# A fitted model's guesses for real and hypothetical materials (not first-principles results)

We ran ML-DFT-r2SCAN on the a-ZrO2–Zr3Cu interface (remark: a learned potential made the glass; this method failed a lab check) and found that its effective work function is 3.7 eV. When Hf₀.₉₁Ge₀.₀₉Ox glass is calculated with ML-DFT-r2SCAN (remark: a learned potential made the glass), the zero-frequency dielectric constant is 18. When a (114)-oriented MgCdSn2As4 surface (I-4) is calculated with ML-DFT-r2SCAN, the E_surf is 0.7 J m⁻². We ran ML-DFT-r2SCAN on LaZr (Fm-3m) and found that its predicted energy gap is 0.0 eV. When amorphous Hf64Ti29Zr7 oxide is calculated with ML-DFT-r2SCAN (remark: a learned potential made the glass), the zero-frequency dielectric constant is 22. We ran ML-DFT-r2SCAN on a (100)-oriented HgMoPd2O6 surface (Pmn21) and found that its E_surf is 0.6 J m⁻². When NaPaUO6 (P3112) is calculated with ML-DFT-r2SCAN, the electronic dielectric permittivity εel (r2SCAN meta-GGA) is 4.9. When phosphorus on the sulfur site in DyAgTe3Ru3S5 (P21) is calculated with ML-DFT-HSE06 (remark: further charges may be stable; 4f levels left out), the (0/-) charge transition level above the VBM is 0.1 eV.